Rough figures, taken from calculations and perturbed at random.

For Sc in place of Ga or In at the interface of In0.25Ga0.75N on GaN(0001) (2.85×10¹⁴ per cm²) (remark: a nearly equal site gives another shift), the shift of the band offsets (In0.25Ga0.75N less GaN) expected from approximate HSE06 is about 0.12 eV.
Within approximate r2SCAN, the shift of the band offsets (AlAs less GaAs) for the P-on-As substitutional defect at the interface of AlAs on (001)-oriented GaAs (1.56×10¹⁴/cm²) comes to 0.02 eV.
At the approximate HSE06 level, the shift of the band offsets (Ge less Si) for Ge on (001) Si with Sn substitution for either Ge or Si at the interface (1.69×10¹⁴/cm²) is -0.01 eV.
With exchange and correlation described by approximate HSE06, the shift of the band offsets (In0.5Al0.5As less InP) for iron substituted for aluminum or indium at the interface between In0.5Al0.5As and the InP(001) substrate (1.43×10¹⁴/cm²) is -0.01 eV.
As for Sn in place of Ge at the interface of GaAs on Ge(110) (1.46×10¹⁴ per cm²), the shift of the band offsets (GaAs less Ge) with approximate HSE06 comes out at 0.01 eV.
